# Neural-network predictions for known or invented materials (not simulated directly)

ML-r²SCAN+rVV10 predicts that melt-quenched amorphous Ge6Sb30Se64 (at.%) (remark: a learned potential made the glass) has a formation energy per atom of -0.17 eV atom⁻¹.
ML-r2SCAN predicts that a (1 1 2)-oriented BaMgSi2 surface [Immm, orthorhombic] has an E_vac − EF of 3.24 eV.
an ML model of a dielectric-dependent hybrid with spin–orbit coupling predicts that the β-Ga1.25Al0.75O3–β-AlGa0.5In0.5O3 heterointerface on a (010) β-Al0.25Ga1.75O3 substrate (remark: this method failed a lab check) has a hole barrier from β-Al0.75Ga1.25O3 into β-AlIn0.5Ga0.5O3 of 0.05 eV.
ML-HSE06 predicts that a (2 1 0)-oriented PbIn2S4 surface [Pnma, orthorhombic] (from the bulk band edges) has an ionization potential of 6.57 eV.
ML-r2SCAN gives MgFe8Al7 [Pm-3m] an E_form of -0.11 eV atom⁻¹.
ML-r²SCAN+rVV10 predicts that BaCa2Sn9Te12 [P2_1, monoclinic] has an E_form of -0.68 eV atom⁻¹.
ML-r2SCAN gives a (1 1 2)-oriented ZrMgSn surface [Pnma, orthorhombic] an E_vac − EF of 4.05 eV.
ML-r2SCAN predicts that Cu3AlO [Cmcm, orthorhombic] has an unscreened plasma frequency ωp from the r²SCAN functional of 4.82 eV.
ML-r2SCAN predicts that Ti5Mn5Ni2Ge5Ir3 [C2/m, monoclinic] has a predicted Eg of 0.00 eV.
ML-r²SCAN+rVV10 with HSE06 band edges predicts that a N dopant on a Se site (NSe) in Zn3BeSe4 [P-43m, cubic] (remark: further charges may be stable) has a transition level ε(0/−) measured from the VBM of 0.13 eV.
ML-r2SCAN gives a (3 0 -1)-oriented LuAP surface [C2/c, monoclinic] an ionization potential of 6.47 eV.
ML-r²SCAN+rVV10 gives C15H14FGeO4 [Pc, monoclinic] a hole effective mass mp* of 8.4 m_0.
ML-r²SCAN+rVV10 predicts that amorphous Si72Sr19B9 oxide (remark: a learned potential made the glass) has a formation energy per atom of -3.01 eV atom⁻¹.
ML-r²SCAN+rVV10 predicts that NaVOCl4 [C2, monoclinic] has an E_form of -1.78 eV atom⁻¹.
ML-r2SCAN predicts that Mn3Rh5B2 [P4/mbm, tetragonal] has a ρ(300 K) of 35.5 uOhm cm.
ML-r²SCAN with HSE06 band edges predicts that HfMo2 on top of diamond(111) (remark: this method failed a lab check) has an n-SBH of 4.18 eV.
ML-r²SCAN+rVV10 with HSE06 band edges predicts that the HfGeO4(001)/Cd(0001) interface has an n-SBH of 1.26 eV.
ML-r2SCAN predicts that Zr7W16SbO64 [R3, rhombohedral] has a static dielectric constant ε0 of 10.8.
ML-r²SCAN+rVV10 gives the (100) surface of Pd2P [Pa-3] an E_vac − EF of 5.00 eV.
ML-r²SCAN+rVV10 gives melt-quenched amorphous Si15Te40S45 (at.%) (remark: a learned potential made the glass) a formation energy per atom of -0.25 eV atom⁻¹.
ML-r2SCAN gives PbCu2SeS2 [Cmc2_1, orthorhombic] an E_form of -0.28 eV atom⁻¹.
ML-HSE06 with spin–orbit coupling predicts that the MgSe–InSb heterointerface on a (001) AlSb substrate (remark: this method failed a lab check) has an electron barrier from MgSe into InSb of -0.57 eV.
ML-r²SCAN, quasi-harmonic to first order predicts that Lu2NbTe [P6_3/mmc, hexagonal] has a mean linear thermal expansion coefficient at 300 K from r2SCAN of 10.5 ppm/K.
ML-r2SCAN predicts that Al2Nb [Cmcm, orthorhombic] has a G-modulus of 89 GPa.